# Estimates from a network trained on simulations for possibly hypothetical materials (not first-principles results)

Q: What does ML-r²SCAN, quasi-harmonic to first order give for In2Co2Si3 (#129)?
A: The mean linear thermal expansion at 300 K by r2SCAN is 12.5 10⁻⁶/K.